ML estimates for materials that may not exist (not first-principles results).

## tetragonal Mg2CdZnSe4 (I-42m)
ML-r2SCAN results
high-frequency dielectric constant ε_∞: 5.19

## Ga3ZrO6 (C2/m)
ML-r2SCAN results
high-frequency dielectric constant ε_∞: 3.92

## monoclinic AgNi(MoO4)2 (C2/m)
ML-HSE06 results
high-frequency dielectric constant ε_∞: 5.05

## rhombohedral CsGaSe3 (R-3)
ML-r²SCAN and r²SCAN+rVV10 results
high-frequency dielectric constant ε_∞: 4.64

## triclinic Tl3Ga4AlSe12S8 (P1)
ML-r2SCAN results
electronic part of the relative permittivity at the r²SCAN level: 6.46

## cubic ZrNiSn (F-43m)
ML-HSE06 results
high-frequency dielectric constant ε_∞: 18.3

## rhombohedral Co2AlCr3S8 (R-3m)
ML-r²SCAN and HSE06 results
high-frequency dielectric constant ε_∞: 8.1

## hexagonal LiAuF4 (P-6)
ML-r2SCAN results
high-frequency dielectric constant ε_∞: 2.65

## monoclinic YAg(CrO4)2 (P21/m)
ML-HSE06 results
high-frequency dielectric constant ε_∞: 4.27

## pyrite-type PtAs2
ML-HSE06 results
high-frequency dielectric constant ε_∞: 20.9

## hexagonal Rb2S (P63/mcm)
ML-r2SCAN results
high-frequency dielectric constant ε_∞: 3.28

## triclinic Sn20Te3Se15S2 (P-1)
ML-r2SCAN results
electronic part of the relative permittivity at the r²SCAN level: 18.8

## hexagonal Th3CuPbO7 (P63)
ML-r2SCAN results
electronic part of the relative permittivity at the r²SCAN level: 5.39

## monoclinic CdBe5I12 (C2)
ML-r2SCAN results
electronic part of the relative permittivity at the r²SCAN level: 3.59

## triclinic HgTeS3 (P-1)
ML-HSE06 results
high-frequency dielectric constant ε_∞: 7.30

## SrNbPaO6 (P-31c)
ML-HSE06 results
high-frequency dielectric constant ε_∞: 3.74

## monoclinic BaSrSmTaO6 (Pc)
ML-r2SCAN results
electronic part of the relative permittivity at the r²SCAN level: 4.19

## cubic Ba8SnSb4 (Fd-3m)
ML-r²SCAN and r²SCAN+rVV10 results
high-frequency dielectric constant ε_∞: 8.6

## B14H14CoN2O8 (P-1)
ML-HSE06 results
high-frequency dielectric constant ε_∞: 2.64

## In4Ga5Mo3N15 (I-42d)
ML-r2SCAN results
electronic part of the relative permittivity at the r²SCAN level: 7.26

## monoclinic Na3Tl3FeO8 (C2/m)
ML-r2SCAN results
high-frequency dielectric constant ε_∞: 5.24

## MnAl4ZnO8 (Fd-3m)
ML-HSE06 results
high-frequency dielectric constant ε_∞: 3.15

## triclinic Li8MoF6 (P-1)
ML-HSE06, on the structure from r²SCAN results
high-frequency dielectric constant ε_∞: 2.86

## Pb2HgS3 (Pnma)
ML-r2SCAN results
electronic part of the relative permittivity at the r²SCAN level: 9.8